Q: What does ML-r2SCAN meta-GGA give for La2Rh2ZnAl (Ibam)?
A: The plasma frequency ωp is 3.52 eV.

Task: estimate the ML-r2SCAN meta-GGA result for Y5CuCr2 (I4/mcm).
Answer: plasma frequency ωp 1.77 eV